Surrogate-model predictions

Crystal  Method  Remark  Work of separation [J/m^2]
RuAl (111) [Pm-3m] on top of CuSbS2 (001) [Pnma]  surrogate r2SCAN+rVV10  this method failed a lab check: work of separation  3.16
PtGe2 (110) [Pnnm] on top of Ti3Al (10-10) [P63/mmc]  surrogate r2SCAN+rVV10  -  3.43